Output of a DFT surrogate

At the ML-r²SCAN+rVV10 level, amorphous Al63Zr30B7 oxynitride with 50% N (remark: a learned potential made the glass) shows a density ρ of 3.95 g cm⁻³.
At the ML-r²SCAN with HSE06 band edges level, Pt3Zn on c-BN(110) (remark: this method failed a lab check) shows a Φ_Bn of 2.94 eV.
At the ML-r²SCAN with HSE06's shift level, a-Ca₄₃.₄Ta₃.₈O₅₂.₈ (remark: a learned potential made the glass; this method failed a lab check) shows a predicted E_Tauc of 4.55 eV.
At the ML-r²SCAN+U level, Cr₂GaCo₅P₆O₂₄ (P1) shows an incompressibility of 123 GPa.
At the ML-r²SCAN+rVV10 with HSE06 band edges level, Fe(110) on top of SiC(112̄0) (4H structure) shows a Φ_Bn of 1.38 eV.
According to ML-HSE06 + spin-orbit coupling, the junction between Cd₀.₈₇₅Zn₀.₁₂₅Se and Mg₀.₇₅Cd₀.₂₅Se on a (001) GaSb substrate (remark: this method failed a lab check) has a ΔE_v (Zn₀.₁₂₅Cd₀.₈₇₅Se relative to Cd₀.₂₅Mg₀.₇₅Se) of 0.50 eV.
At the ML-DFT (r2SCAN) level, Rb₆N (I4/mmm) shows a ΔH_f of -0.01 eV/atom.
At the ML-r²SCAN+D3 level, amorphous S22Ga12Te66 (remark: a learned potential made the glass) shows a per-atom formation energy of -0.08 eV/atom.
At the ML-r²SCAN+rVV10 level, Cu₃CdSbS₅ (P6₃/mmc) shows a plasma energy ħω_p of 1.55 eV.
According to ML-hybrid DFT (HSE06), Va(Sr) in Sr₂HoSbO₆ (P2₁/c) (remark: further charges may be stable; 4f levels left out) has an ε(1+/0) − E_v of 0.76 eV.
At the ML-r²SCAN+rVV10 level, I4/mcm AgAuF4(110) on P-4m2 AlInP2(100) [zincblende (110)] (remark: this method failed a lab check) shows an ideal work of separation of 2.33 J/m2.
According to ML-r²SCAN+rVV10 with HSE06 band edges, Nb(110) on LaInO3(010) (orthorhombic perovskite structure) has a Φ_Bn of 0.99 eV.
At the ML-hybrid DFT (HSE06) level, the (213̄0) Ba₅Ru₂O₉Cl₂ surface (P6₃/mmc) (from the bulk band edges) shows an ionisation energy of 4.16 eV.
At the ML-PBEsol+U level, Ge2As2O7 (Fd-3m) (remark: without LO-TO splitting) shows a highest phonon wavenumber at q = 0 (without LO–TO splitting) of 789 cm⁻¹.
According to an ML model of a dielectric-dependent hybrid + spin-orbit coupling, the junction between Ba₀.₅Pb₀.₅Hf₀.₂₅Ge₀.₇₅O₃ and SrTi₀.₇₅Sn₀.₂₅O₃ on a (001) SrTiO₃ substrate (remark: this method failed a lab check) has a ΔE_c (SrSn₀.₂₅Ti₀.₇₅O₃ relative to Ba₀.₅Pb₀.₅Hf₀.₂₅Ge₀.₇₅O₃) of -0.12 eV.
According to ML-RPBE, the (001) CuPt₇Sn₈Te₈ surface (P1) has a hydrogen adsorption energy calculated with the RPBE functional of -0.09 eV.